A fitted model's guesses for materials that may not exist:

Within ML-r2SCAN, C9H11NO5S (P2_1, No. 4) is found to have an effective mass (holes) of 9.2 mₑ.
Cs4Ba2Te6Pb6Se3 (Cmc21) was studied in ML-r²SCAN+rVV10, where its effective mass (holes) equals 0.52 mₑ.